{"compound": "a-Fe0.61Zr0.3Si0.09", "method": "ML-r2SCAN", "remark": "a learned potential made the glass", "formation energy [eV/atom]": -0.1}
{"compound": "Bi2UTeO8", "space_group": "P21/c", "system": "at 300 K", "method": "ML-r2SCAN", "isotopically pure lattice thermal conductivity [W/(m K)]": 2.1}